Output of a DFT surrogate:

Calculations on Rb5LuPIrO10 (space group Cm) with ML-HSE06 yield a predicted bandgap of 1.82 eV.
Calculations on bismuth iridium rhodium oxide (Bi3IrRhO7) (space group #123) with ML-HSE06 yield a predicted bandgap of 0.00 eV.
With ML-r2SCAN+U, we obtain for Cr1 F1 O4 Se1 (space group #2) a bulk modulus K of 58 GPa.
Calculations on amorphous SiO2/HfO2 with an oxide layer of 50% Gd and 50% Sm with ML-r2SCAN (remark: a learned potential made the glass; this method failed a lab check; the HfO2 is largely crystalline) yield a V_th shift of -0.475 V.
With ML-r2SCAN+rVV10 with HSE06 band edges, we obtain for a film of ZnSiN2(010) on Sr2NI(10-11) a valence-band offset (ZnSiN2 minus Sr2NI) of -2.03 eV.
Calculations on C10H8Cl2Cu2N2 (space group P21/c) with ML-r2SCAN+rVV10 yield an E_f of -0.09 eV/atom.
With ML-r2SCAN+rVV10 with HSE06 band edges, we obtain for an AuAl2(111) contact to Bi2Se3 monolayer (remark: this method failed a lab check) an n-type SBH of -0.89 eV.
Calculations on an AuAl2(111) contact to SnS monolayer with ML-r2SCAN+rVV10 yield an ideal work of separation (unrelaxed) of 1.16 J/m^2.
With ML-r2SCAN, we obtain for a neutral germanium monovacancy (VGe) in Ge1 N4 Sn1 Zn2 (space group #4) (Ge-rich growth conditions) a formation energy E_f of 6.35 eV.
With ML-r2SCAN+rVV10, we obtain for a two-layer IP slab (remark: this method failed a lab check) a work of separation of 0.229 J/m^2.
Calculations on Br1 Cl3 H2 Y2 (space group #156) with ML-HSE06 yield a predicted bandgap of 5.09 eV.
With ML-r2SCAN, we obtain for SiO2/HfO2 (amorphous, oxide dipole layer with La/Sr = 75/25) (remark: a learned potential made the glass; this method failed a lab check; the HfO2 is largely crystalline) a V_th shift of -0.815 V.